Estimated by a model fitted to DFT

estimated HSE06 run on theta-aluminum oxide, Zr_Al-Mg_Al associate (remark: shallow levels aren't counted) finished: acceptor level (0/-) above Ev = 5.87 eV
ML-predicted HSE06 run on monoclinic HfO2 (P21/c), Fe on Hf's site next to N on O's site (remark: shallow levels aren't counted) finished: triple acceptor level (2-/3-) above Ev = 3.87 eV
ML-HSE06 run on tetragonal rutile stannic oxide, Ti_Sn-Ga_O associate (remark: shallow levels aren't counted) finished: donor level (+/0) above Ev = 2.34 eV
estimated HSE06 run on diamond cubic Si (Fd-3m), Bi on Si's site next to interstitial Li (remark: shallow levels aren't counted) finished: double donor level (2+/+) above Ev = 0.78 eV
surrogate HSE06 run on beta-Si3N4 (P63/m), Sn on Si's site next to interstitial C (remark: shallow levels aren't counted) finished: acceptor level (0/-) above Ev = 3.43 eV
ML-predicted HSE06 run on hexagonal La2O3 (P-3m1), F on O's site next to interstitial Fe (remark: shallow levels aren't counted) finished: transition level (+/-) above Ev = 4.75 eV
surrogate HSE06 run on IGZO (P2/m, monoclinic), O_i-Ca_Zn associate, long-range-ordered alloy (remark: shallow levels aren't counted) finished: donor level (+/0) above Ev = 0.77 eV
ML-predicted HSE06 run on wurtzite beryllia, Si_Be-F_O associate (remark: shallow levels aren't counted) finished: transition level (+/-) above Ev = 7.02 eV
ML-predicted HSE06 run on germanium, O_i-Be_Ge associate (remark: shallow levels aren't counted) finished: transition level (0/2-) above Ev = 0.03 eV
ML-predicted HSE06 run on alpha-quartz SiO2 (P3221), Cu on Si's site next to interstitial N (remark: shallow levels aren't counted) finished: double acceptor level (-/2-) above Ev = 4.75 eV
ML-HSE06 run on BN (F-43m), O on N's site next to P on B's site (remark: shallow levels aren't counted) finished: transition level (+/-) above Ev = 4.8 eV
estimated HSE06 run on wurtzite AlN (P63mc), B on Al's site next to I on N's site (remark: shallow levels aren't counted) finished: acceptor level (0/-) above Ev = 5.4 eV
ML-estimated HSE06 run on HZO (Pc, monoclinic), Sb_Zr-B_Zr associate, long-range-ordered alloy (remark: shallow levels aren't counted) finished: donor level (+/0) above Ev = 0.94 eV
ML-HSE06 run on cadmium telluride, v_Cd-Ge_Cd associate (remark: shallow levels aren't counted) finished: transition level (2+/0) above Ev = 0.1 eV
estimated HSE06 run on 4H-silicon carbide, Ti_Si-Ti_Si associate (remark: shallow levels aren't counted) finished: acceptor level (0/-) above Ev = 2.85 eV
ML-HSE06 run on HfSiO4 (I41/amd), B on Si's site next to In on Si's site (remark: shallow levels aren't counted) finished: donor level (+/0) above Ev = 0.58 eV
ML-HSE06 run on 2H-molybdenum disulphide (P63/mmc, hexagonal), Mo_S-Lu_Mo associate (remark: shallow levels aren't counted) finished: donor level (+/0) above Ev = 0.25 eV
ML-HSE06 run on gallium(III) nitride, v_Ga-Li_Ga associate (remark: shallow levels aren't counted) finished: donor level (+/0) above Ev = 0.72 eV
ML-estimated HSE06 run on cubic yttria (Ia-3, cubic), F_i-Co_i associate (remark: shallow levels aren't counted) finished: acceptor level (0/-) above Ev = 4.54 eV
ML-predicted HSE06 run on alpha-quartz germania, N_i-P_Ge associate (remark: shallow levels aren't counted) finished: acceptor level (0/-) above Ev = 4.51 eV
ML-estimated HSE06 run on monoclinic gallium(III) oxide, K_i-Ga_i associate (remark: shallow levels aren't counted) finished: transition level (4+/2+) above Ev = 3.21 eV
ML-estimated HSE06 run on aluminum arsenide, v_As-Ge_Al associate (remark: shallow levels aren't counted) finished: acceptor level (0/-) above Ev = 1.73 eV
ML-estimated HSE06 run on zinc-blende InP (F-43m), La on In's site next to a vacancy of P (remark: shallow levels aren't counted) finished: transition level (3+/+) above Ev = 0.17 eV
ML-HSE06 run on zinc-blende GaAs (F-43m), Al on Ga's site next to interstitial Fe (remark: shallow levels aren't counted) finished: donor level (+/0) above Ev = 0.74 eV